# A fitted model's guesses for possibly hypothetical materials (not first-principles results)

We ran ML-HSE on monoclinic BaSr(CO₃)₂ (C2/c) and found that its estimated electronic band gap is 6.41 eV.